# Learned estimates of DFT results for possibly hypothetical materials (not simulated directly)

Q: What does ML-r2SCAN with HSE06 band edges give for Cl on S's site in DyPS4 (I41/acd) (in the growth that favours it most) (remark: further charges may be stable)?
A: The defect formation energy E^f for a mid-gap Fermi level is 1.2 eV.

Task: estimate the ML-r²SCAN result for NaTeF6 (P-31c).
Answer: bulk modulus B0 13 GPa

Q: What does ML-r2SCAN+rVV10 give for glassy N49Si43B8 (2.603 g/cm3) (remark: a learned potential made the glass)?
A: The Young's modulus of elasticity is 203 GPa.

Q: What does ML-r²SCAN give for Al8ZrLa3 (R3m)?
A: The estimated bandgap energy is 0.0 eV.

Q: What does ML-r2SCAN+rVV10 give for MnRb6Te3Se (P6_3mc) (remark: without LO-TO splitting)?
A: The maximum zone-center phonon frequency (no LO-TO splitting) is 180 cm-1.

Q: What does ML-r2SCAN+rVV10 give for the chalcopyrite CuAlTe2(001)/rock-salt LiF(100) interface (remark: this method failed a lab check)?
A: The work of interfacial separation is 0.1 J m⁻².

Q: What does ML-r²SCAN give for Pt2Sn3 on CdZnTe2(110)?
A: The interface energy is 0.7 J m⁻².

Task: estimate the ML-r²SCAN result for Zn7Rb7Te3As9 (C2/m).
Answer: estimated bandgap energy 0.5 eV

Q: What does ML-r2SCAN+rVV10 give for a (100) slab of Pu2CuS4 (Fd-3m)?
A: The surface energy per unit area is 0.7 J m⁻².

Task: estimate the ML-r2SCAN+rVV10 with HSE06 band edges result for Co(0001) bonded to rutile-type ZnF2(100).
Answer: barrier height ΦBn 1.9 eV

Task: estimate the ML-r²SCAN result for the (211) surface of Au3Nb (Pm-3m).
Answer: work function 4.8 eV

Task: estimate the ML-r²SCAN result for a neutral Al vacancy in LaBi2AlGe (P4/nmm) (Al-rich).
Answer: formation energy E_f 0.1 eV